Surrogate-model predictions

Q: What does ML-HSE06 give for Fe on Al's site next to In on Al's site in 2H-AlN (remark: shallow levels aren't counted)?
A: The ε(0/-1) measured down from the conduction band edge is 2.22 eV.

Q: What does estimated HSE06 give for substitutional B on the Hf sublattice paired with Hf at an O site in baddeleyite-type HfO2 (remark: shallow levels aren't counted)?
A: The depth of the +3/+1 level below the CBM is 2.3 eV.

Task: estimate the ML-predicted HSE06 result for one As atom in place of a host Se atom with one O atom in an interstitial position as its nearest neighbour in bulk 2H-WSe2 (remark: shallow levels aren't counted).
Answer: CBM-referenced depth of ε(0/-1) 1.11 eV

Task: estimate the ML-estimated HSE06 result for Fe substituting for Mo beside F substituting for S in bulk 2H-MoS2 (remark: shallow levels aren't counted).
Answer: distance of the 0/-1 level below the conduction band 0.08 eV

Task: estimate the surrogate HSE06 hybrid DFT result for the complex formed by a vacant Si site and vanadium at an interstitial site in 4H-silicon carbide (remark: shallow levels aren't counted).
Answer: E_CBM - E(-/2-) 0.34 eV

Task: estimate the ML-estimated HSE06 result for Se on the Si sublattice and a single Mn interstitial side by side in silicon (remark: shallow levels aren't counted).
Answer: E_C − ε(+2/+1) 0.96 eV

Task: estimate the surrogate HSE06 result for Mg on Hf's site next to Re on Hf's site in Hf0.5Zr0.5O2 in hafnia's polar orthorhombic form, with Hf and Zr in alternate (001) planes (remark: shallow levels aren't counted).
Answer: transition level below conduction band (-3/-4) 0.46 eV

Task: estimate the ML-estimated HSE06 result for Y on the Zr site beside Na in place of one Zr atom in monoclinic ZrO2 (P21/c) (remark: shallow levels aren't counted).
Answer: transition level below conduction band (-1/-2) 4.1 eV

Q: What does surrogate HSE06 give for the 1NN complex of F substituting for As with C on the As sublattice in ZB GaAs (remark: shallow levels aren't counted)?
A: The depth of the 0/-1 level below the CBM is 0.39 eV.

Task: estimate the ML-predicted HSE06 result for an Al atom occupying a Ti site next to a Fe_i interstitial in rutile TiO2 (remark: shallow levels aren't counted).
Answer: transition level below conduction band (0/-1) 0.14 eV

Task: estimate the ML-predicted HSE06 result for the P_Ge substitutional defect paired with Mg occupying one Ge site at nearest-neighbour distance in α-quartz GeO2 (P3121) (remark: shallow levels aren't counted).
Answer: distance of the +1/0 level below the conduction band 3.56 eV

Task: estimate the ML-HSE06 result for P on Si's site next to Te on O's site in low quartz (SiO2) (remark: shallow levels aren't counted).
Answer: depth of the +2/+1 level below the CBM 7.32 eV

Q: What does ML-estimated HSE06 give for a nearest-neighbor pair of a Li atom at an interstitial site and S in place of one C atom in C (Fd-3m) (remark: shallow levels aren't counted)?
A: The CBM-referenced depth of ε(0/-1) is 0.61 eV.